Estimates for ideal, clean interfaces

compound & method & remark & interface separation energy [J m-2] \\
\hline
fcc Rh(100)/C15 HfMo2(111) & surrogate r2SCAN+rVV10 & - & 6.17 \\
Pm-3m CuAu3(111) on Pm-3m ScPd3(100) & surrogate r2SCAN+rVV10 & - & 3.12 \\
P-3m1 NiTe2(0001) on Pm-3m MgAu(100) & surrogate r2SCAN+rVV10 & - & 1.49 \\
rock-salt TbTe(100)/cubic Ge(110) & surrogate r2SCAN+rVV10 & this method failed a lab check: work of separation & 1.18 \\
cubic CoSi(110)/cubic PdCu3(110) & surrogate r2SCAN+rVV10 & - & 3.38 \\
monoclinic LaVO4(001)/scheelite CaWO4(112) & surrogate r2SCAN+rVV10 & - & 1.07 \\
TaN(10-11) (P-62m)/hexagonal GaN(11-20) & surrogate r2SCAN+rVV10 & this method failed a lab check: work of separation & 2.2 \\
P63/mmc Ti2AlC(0001) on Pnma BaI2(100) & surrogate r2SCAN+rVV10 & this method failed a lab check: work of separation & 1.07 \\
B2 YAg(100)/cubic LaTe(100) & surrogate r2SCAN+rVV10 & - & 1.27 \\
rhombohedral LaCuO3(11-20)/C15 HfMo2(100) & surrogate r2SCAN+rVV10 & - & 5.2 \\
antifluorite K2Te(110)/tetragonal AgInS2(110) & surrogate r2SCAN+rVV10 & - & 0.65 \\
orthorhombic CaTiO3(001)/cubic GaSb(110) & surrogate r2SCAN+rVV10 & - & 0.39 \\
tetragonal BaTe3(100)/trigonal SrMg2As2(0001) & surrogate r2SCAN+rVV10 & - & 0.64 \\
cubic LaS(100)/cubic BeS(100) & surrogate r2SCAN+rVV10 & this method failed a lab check: work of separation & 1.29 \\
rhombohedral RbDyO2(0001)/tetragonal ScVO4(100) & surrogate r2SCAN+rVV10 & - & 0.44 \\
orthorhombic GeSe(001)/rhombohedral Sb2Te2Se(0001) & surrogate r2SCAN+rVV10 & - & 0.24 \\